Estimated by a model fitted to DFT

theta-Al₂O₃ (No. 12), S–S defect pair (S(O)–S(O)) by estimated DFT-HSE06 => complex binding energy for EF at the CBM (positive means attraction) 0.12 eV